Estimated by a model fitted to DFT

Q: What does ML-predicted r2SCAN+rVV10 give for a film of NbN (10-10) (P-6m2) on SnO (001) (P4/nmm) (remark: this method failed a lab check: work of separation)?
A: The work of separation is 0.37 J/m^2.

Q: What does ML-predicted r2SCAN+rVV10 give for P63/mmc Ti2AlC(0001) on P63/mmc ZrNi3(10-10)?
A: The work of separation is 4.91 J/m^2.

Task: estimate the ML-predicted r2SCAN+rVV10 result for a film of Rh (100) (Fm-3m) on PtSn (10-11) (P6$_3$/mmc).
Answer: work of separation 3.54 J/m^2

Q: What does ML-predicted r2SCAN+rVV10 give for P6/mmm TaB2(10-12) on P63/mmc Ti2GaN(10-11)?
A: The work of separation is 3.09 J/m^2.

Q: What does ML-predicted r2SCAN+rVV10 give for a film of CaMg$_2$N$_2$ (0001) (P-3m1) on La$_2$O$_2$Se (0001) (P-3m1)?
A: The work of separation is 0.71 J/m^2.

Q: What does ML-predicted r2SCAN+rVV10 give for P63/mcm Hf5Si3(10-10) on I-43d Y2C3(100)?
A: The work of separation is 3.19 J/m^2.

Task: estimate the ML-predicted r2SCAN+rVV10 result for a film of TbAs (100) (Fm-3m) on KErTe$_2$ (10-14) (R-3m) (remark: this method failed a lab check: work of separation).
Answer: work of separation 0.71 J/m^2

Task: estimate the ML-predicted r2SCAN+rVV10 result for a film of Rh$_2$O$_3$ (100) (Pbcn) on BaTiO$_3$ (110) (P4mm).
Answer: work of separation 1.47 J/m^2

Q: What does ML-predicted r2SCAN+rVV10 give for a film of Ta$_2$Si (101) (I4/mcm) on ScNbO$_4$ (010) (P2/c) (remark: this method failed a lab check: work of separation)?
A: The work of separation is 1.44 J/m^2.

Task: estimate the ML-predicted r2SCAN+rVV10 result for Pm-3m LuMg(111) on R32 Ni3S2(21-31).
Answer: work of separation 3.41 J/m^2

Task: estimate the ML-predicted r2SCAN+rVV10 result for a film of TbHg (110) (Pm-3m) on Ca$_2$AsI (10-14) (R-3m) (remark: this method failed a lab check: work of separation).
Answer: work of separation 1 J/m^2

Task: estimate the ML-predicted r2SCAN+rVV10 result for a film of RbBr (100) (Fm-3m) on InSe (0001) (P6$_3$/mmc).
Answer: work of separation 0.19 J/m^2

Q: What does ML-predicted r2SCAN+rVV10 give for a film of Pt (100) (Fm-3m) on YMg (111) (Pm-3m)?
A: The work of separation is 4.55 J/m^2.

Q: What does ML-predicted r2SCAN+rVV10 give for Pm-3m Pd3Sn(111) on P63/mmc Tc(10-11)?
A: The work of separation is 4.28 J/m^2.

Q: What does ML-predicted r2SCAN+rVV10 give for P3121 Te(10-10) on P-3m1 AgScSe2(10-10)?
A: The work of separation is 0.29 J/m^2.

Task: estimate the ML-predicted r2SCAN+rVV10 result for a film of TiGe$_2$ (111) (Fddd) on HfS$_2$ (0001) (P-3m1) (remark: this method failed a lab check: work of separation).
Answer: work of separation 0.38 J/m^2

Task: estimate the ML-predicted r2SCAN+rVV10 result for Pm-3m PrB6(111) on Pm-3m NbO(100).
Answer: work of separation 2.91 J/m^2

Q: What does ML-predicted r2SCAN+rVV10 give for a film of TmIn$_3$ (110) (Pm-3m) on Rb$_2$S (110) (Fm-3m) (remark: this method failed a lab check: work of separation)?
A: The work of separation is 0.76 J/m^2.

Task: estimate the ML-predicted r2SCAN+rVV10 result for a film of Ti$_5$Si$_3$ (10-11) (P6$_3$/mcm) on LaGaO$_3$ (001) (Pnma) (remark: this method failed a lab check: work of separation).
Answer: work of separation 2.3 J/m^2

Q: What does ML-predicted r2SCAN+rVV10 give for a film of HgCdTe$_2$ (112) (P-4m2) [zincblende (110)] on BAsO$_4$ (100) (I-4)?
A: The work of separation is 0.41 J/m^2.

Task: estimate the ML-predicted r2SCAN+rVV10 result for a film of ThRh$_3$ (111) (Pm-3m) on SrCaSi (100) (Pnma) (remark: this method failed a lab check: work of separation).
Answer: work of separation 2.28 J/m^2

Q: What does ML-predicted r2SCAN+rVV10 give for a film of Li (111) (Im-3m) on LuTaO$_4$ (010) (P2/c) (remark: this method failed a lab check: work of separation)?
A: The work of separation is 0.97 J/m^2.

Q: What does ML-predicted r2SCAN+rVV10 give for a film of SrTiO$_3$ (110) (Pm-3m) on CaSnO$_3$ (001) (Pnma)?
A: The work of separation is 2.92 J/m^2.

Q: What does ML-predicted r2SCAN+rVV10 give for TiN(001) on LiAlO2(100) (γ-LiAlO2 structure) (remark: this method failed a lab check: a work of adhesion's change between two substrates)?
A: The work of separation is 0.78 J/m^2.